Calculated results with some random noise added

crystal	symmetry	system	method	remark	result
baddeleyite-type HfO2	-	indium–lanthanum defect pair (InHf–LaHf)	approximate HSE06	the host may rearrange around In_Hf–La_Hf(+1); a lower state of In_Hf–La_Hf(+1) may be missing; the host may rearrange around In_Hf(+1)	E_bind (In_Hf[+1] + La_Hf[0] -> (In_Hf-La_Hf)[+1], energy released on pairing) 1.05 eV
HfZrO4	Pc	gallium–vacancy defect pair (GaHf–VO), alloy in an ordered configuration	approximate HSE06	-	E_bind (neutral pair from neutral constituents, energy released on pairing) 3.38 eV